Estimated by a model fitted to DFT

Calculations on Al on Si's site next to Sn on Si's site in 4H-SiC (space group P63mc) with ML-DFT-HSE06 yield a pairing energy (positive means attraction) for E_F at midgap of -0.04 eV.

With surrogate DFT-HSE06, we obtain for a Cl–S defect pair (Cl_Te–S_Te) in CdTe a pairing energy (positive means attraction) for neutral pair from neutral constituents of 0.1 eV.

Calculations on a Br–Li defect pair (Br_F–Li_Ca) in CaF2 (space group Fm-3m, #225) with estimated DFT-HSE06 (remark: shallow levels aren't counted) yield a double donor level (2+/+) above E_v of 1.23 eV.

With ML-predicted DFT-HSE06, we obtain for Au on Si's site next to interstitial Be in zinc-blende SiGe (space group F-43m) (an ordered alloy) a pairing energy (positive means attraction) for neutral pair from neutral constituents of 1.22 eV.

With estimated DFT-HSE06, we obtain for a Sn–W defect pair (Sn_Ga–W_Ga) in GaN (remark: shallow levels aren't counted) a double donor level (2+/+) below E_c of 0.68 eV.

Calculations on a Hf–N defect pair (Hf_Si–N_i) in α-quartz SiO2 with estimated DFT-HSE06 yield a pairing energy (positive means attraction) for (Hf_Si-N_i)²⁺ formed from Hf_Si⁰ + N_i²⁺ of 0.53 eV.

Calculations on a pair made of a vanadium substitutional and the vacancy in diamond (C) with ML-predicted DFT-HSE06 yield a pairing energy (positive means attraction) for (vanadium_C-Va_C)³⁻ formed from vanadium_C⁻ + Va_C²⁻ of 7.78 eV.

With ML-DFT-HSE06, we obtain for a La–K defect pair (La_Zr–K_i) in HfZrO4 (space group Pc, #7) (compositionally ordered alloy) a pairing energy (positive means attraction) for (La_Zr-K_i)⁰ formed from La_Zr⁻ + K_i⁺ of 0.29 eV.

With surrogate DFT-HSE06, we obtain for interstitial Cr next to interstitial H in diamond cubic Si (space group Fd-3m) (remark: shallow levels aren't counted) a donor level (+/0) below E_c of 0.9 eV.

With estimated DFT-HSE06, we obtain for a Be–Cr defect pair (Be_i–Cr_i) in Ge a pairing energy (positive means attraction) for (Be_i-Cr_i)²⁺ formed from Be_i⁺ + Cr_i⁺ of 0.83 eV.

With ML-predicted DFT-HSE06, we obtain for a Be–Mo defect pair (Be_Zr–Mo_Zr) in monoclinic ZrO2 (space group P21/c, #14) (remark: shallow levels aren't counted) a double acceptor level (-/2-) below E_c of 1.47 eV.

With estimated DFT-HSE06, we obtain for a C–Mg defect pair (C_Si–Mg_Si) in ZrSiO4 (space group I41/amd, #141) (remark: shallow levels aren't counted) a double acceptor level (-/2-) above E_v of 1.88 eV.